Approximate values from a learned model (not simulated directly)

Calculations on OsAsS [P21/c] with ML-r²SCAN+rVV10 yield an isochoric specific heat at 298 K of 0.22 J/(g K).

Calculations on BaMgVF6 [P-31c] with ML-r²SCAN+U yield an isochoric specific heat at 298 K of 0.59 J/(g K).

Calculations on Cs2MoS4 [Pnma] with ML-r²SCAN+rVV10 yield an isochoric specific heat at 298 K of 0.33 J/(g K).

Calculations on KLaBiSb3O11 [P23] with ML-r²SCAN+U yield an isochoric specific heat at 298 K of 0.36 J/(g K).

Calculations on cadmium selenogallate (CdGa2Se4) [I-4] with ML-r²SCAN+rVV10 yield an isochoric specific heat at 298 K of 0.29 J/(g K).

Calculations on TiTa2O7 [Pa-3] with ML-r²SCAN yield an isochoric specific heat at 298 K of 0.37 J/(g K).

With ML-r²SCAN, we obtain for BaI2F8 [I-4] an isochoric specific heat at 298 K of 0.45 J/(g K).

Calculations on GdV2O5 [Pbam] with ML-r²SCAN+U yield an isochoric specific heat at 298 K of 0.44 J/(g K).